Machine-learning estimates.

Al4Au2Sc (space group #62) by ML-DFT (r2SCAN) -> resistivity times mean free path 23.3 ×10⁻¹⁶ Ω m²
AlRh2Sc3 (space group #123) by ML-DFT (r2SCAN) -> interband ε2 (0.75 eV) 40.3